Machine-learning estimates, not calculations

We ran ML-HSE06 on the 1NN complex of the Li_i defect with one N atom in an interstitial position in wurtzite GaN and found that its binding energy for E_F pinned at the valence band's top is -0.71 eV.